crystal, space group, case, method, formation energy [eV]
Y2VIr4Si3, P-4m2, "neutral V vacancy, V-rich", ML-r2SCAN, 1.71